Surrogate-model predictions

film of cubic Na (110) on hexagonal Dy (10-11)
functional: ML-estimated r2SCAN+rVV10
work of separation: 0.9 J/m²

polar orthorhombic hafnia-type ZrO₂ (210)/Au (111) interface
functional: ML-estimated r2SCAN+rVV10
remark: this method failed a lab check: a work of adhesion's change between two substrates
work of separation: 0.87 J/m²